ML-HSE06 hybrid DFT predicts that Po_{Zr} in Y4Zr3O12 in P-1 (remark: further charges may be stable) has a transition level above valence band (0/-1) of 3.81 eV.